At the ML-r2SCAN+rVV10 level, Er₂TiS₅ (I4/mmm) shows a heat of formation of -1.93 eV/atom. At the ML-r2SCAN+rVV10 level, Pm-3m Pd3Sn(100) on I4/mmm Hf3Te2(001) (remark: this method failed a lab check) shows a W_sep of 1.41 J/m².